an ML model of a dielectric-dependent hybrid with spin–orbit coupling predicts that the junction between potassium niobate and lead titanate grown on CaTiO$_3$(001) (remark: this method failed a lab check) has a hole barrier from the first layer into the second of -1.36 eV.

an ML model of a dielectric-dependent hybrid with spin–orbit coupling predicts that the junction between yttrium scandate and Ag$_{0.5}$Na$_{0.5}$NbO$_3$ grown on LaScO$_3$(001) (remark: this method failed a lab check) has a hole barrier from the first layer into the second of -0.62 eV.

an ML model of a dielectric-dependent hybrid with spin–orbit coupling gives Ba0.5Pb0.5Hf0.75Ti0.25O3/Sr0.5Pb0.5Sn0.75Ti0.25O3 on CaZrO3(001) (remark: this method failed a lab check) a hole barrier from the first layer into the second of -0.03 eV.

an ML model of a dielectric-dependent hybrid with spin–orbit coupling gives the junction between barium stannate and lanthanum indate grown on SrTiO$_3$(001) (remark: this method failed a lab check) a hole barrier from the first layer into the second of -0.85 eV.

an ML model of a dielectric-dependent hybrid with spin–orbit coupling gives the junction between Pb$_{0.5}$Ba$_{0.5}$HfO$_3$ and sodium niobate grown on KNbO$_3$(001) (remark: this method failed a lab check) a hole barrier from the first layer into the second of 0.48 eV.

an ML model of a dielectric-dependent hybrid with spin–orbit coupling gives the junction between β-Ga$_{0.5}$Al$_{1.5}$O$_3$ and β-Al$_{0.5}$In$_{0.25}$Ga$_{1.25}$O$_3$ grown on β-Al$_{0.5}$Ga$_{1.5}$O$_3$($\bar{2}$01) (remark: this method failed a lab check) a hole barrier from the first layer into the second of -0.56 eV.

an ML model of a dielectric-dependent hybrid with spin–orbit coupling gives BaSnO3/LaSc0.75Y0.25O3 on KTa0.75Nb0.25O3(001) (remark: this method failed a lab check) a hole barrier from the first layer into the second of -0.71 eV.

an ML model of a dielectric-dependent hybrid with spin–orbit coupling predicts that PbSnO3/LaAl0.25Y0.75O3 on SrSnO3(001) (remark: this method failed a lab check) has a hole barrier from the first layer into the second of 0.56 eV.

an ML model of a dielectric-dependent hybrid with spin–orbit coupling predicts that the junction between BaGe$_{0.5}$Ti$_{0.5}$O$_3$ and Pb$_{0.5}$Ba$_{0.5}$HfO$_3$ grown on KTa$_{0.25}$Nb$_{0.75}$O$_3$(001) (remark: this method failed a lab check) has a hole barrier from the first layer into the second of -0.44 eV.

an ML model of a dielectric-dependent hybrid with spin–orbit coupling gives BaSnO3/LaSc0.75Lu0.25O3 on Sr0.5Pb0.5ZrO3(001) (remark: this method failed a lab check) a hole barrier from the first layer into the second of -0.72 eV.

an ML model of a dielectric-dependent hybrid with spin–orbit coupling gives the junction between strontium hafnate and Ba$_{0.5}$Ca$_{0.5}$Zr$_{0.25}$Hf$_{0.75}$O$_3$ grown on SrZr$_{0.5}$Hf$_{0.5}$O$_3$(001) (remark: this method failed a lab check) a hole barrier from the first layer into the second of 0.00 eV.

an ML model of a dielectric-dependent hybrid with spin–orbit coupling gives the junction between Ca$_{0.5}$Sr$_{0.5}$TiO$_3$ and lanthanum scandate grown on La$_{0.5}$Bi$_{0.5}$InO$_3$(001) (remark: this method failed a lab check) a hole barrier from the first layer into the second of 0.39 eV.

an ML model of a dielectric-dependent hybrid with spin–orbit coupling predicts that the junction between silver tantalate and lanthanum gallate grown on SrTiO$_3$(001) (remark: this method failed a lab check) has a hole barrier from the first layer into the second of 0.76 eV.

an ML model of a dielectric-dependent hybrid with spin–orbit coupling predicts that BaSnO3/K0.5Na0.5Ta0.5Nb0.5O3 on SrZr0.75Sn0.25O3(001) (remark: this method failed a lab check) has a hole barrier from the first layer into the second of -0.59 eV.

an ML model of a dielectric-dependent hybrid with spin–orbit coupling predicts that SrTiO3/K0.5Ag0.5Ta0.75Sb0.25O3 on PbSnO3(001) (remark: this method failed a lab check) has a hole barrier from the first layer into the second of 0.38 eV.

an ML model of a dielectric-dependent hybrid with spin–orbit coupling predicts that the junction between potassium tantalate and Ba$_{0.5}$Ca$_{0.5}$Sn$_{0.25}$Ge$_{0.75}$O$_3$ grown on SrTiO$_3$(001) (remark: this method failed a lab check) has a hole barrier from the first layer into the second of -0.19 eV.

an ML model of a dielectric-dependent hybrid with spin–orbit coupling predicts that the junction between LaLu$_{0.25}$Al$_{0.75}$O$_3$ and calcium titanate grown on SrTiO$_3$(001) (remark: this method failed a lab check) has a hole barrier from the first layer into the second of 0.19 eV.

an ML model of a dielectric-dependent hybrid with spin–orbit coupling gives the junction between barium stannate and Sr$_{0.5}$Ba$_{0.5}$ZrO$_3$ grown on BaSnO$_3$(001) (remark: this method failed a lab check) a hole barrier from the first layer into the second of -0.04 eV.

an ML model of a dielectric-dependent hybrid with spin–orbit coupling gives β-In0.25Ga1.75O3/β-Al1.25Ga0.75O3 on β-Al0.75In0.5Ga0.75O3(010) (remark: this method failed a lab check) a hole barrier from the first layer into the second of 0.02 eV.

an ML model of a dielectric-dependent hybrid with spin–orbit coupling predicts that the junction between β-AlGa$_{0.5}$In$_{0.5}$O$_3$ and β-Al$_{1.5}$In$_{0.25}$Ga$_{0.25}$O$_3$ grown on β-Al$_{0.75}$In$_{0.25}$GaO$_3$(010) (remark: this method failed a lab check) has a hole barrier from the first layer into the second of 0.15 eV.

an ML model of a dielectric-dependent hybrid with spin–orbit coupling gives the junction between β-Ga$_{1.75}$In$_{0.25}$O$_3$ and β-Ga$_{0.75}$Al$_{1.25}$O$_3$ grown on β-Ga$_2$O$_3$(001) (remark: this method failed a lab check) a hole barrier from the first layer into the second of 0.19 eV.

an ML model of a dielectric-dependent hybrid with spin–orbit coupling predicts that the junction between SrGe$_{0.25}$Zr$_{0.75}$O$_3$ and potassium tantalate grown on NdGaO$_3$(001) (remark: this method failed a lab check) has a hole barrier from the first layer into the second of 0.00 eV.

an ML model of a dielectric-dependent hybrid with spin–orbit coupling gives a NaTaxSb1−xO3 (x = 0.5)/NaSbO3 heterostructure, (001) orientation, at the in-plane lattice constant of BiAl0.75Sc0.25O3 (remark: this method failed a lab check) a hole barrier from the first layer into the second of 0.16 eV.

an ML model of a dielectric-dependent hybrid with spin–orbit coupling predicts that PbZr0.25Hf0.75O3/KNbO3 on NdScO3(001) (remark: this method failed a lab check) has a hole barrier from the first layer into the second of 0.72 eV.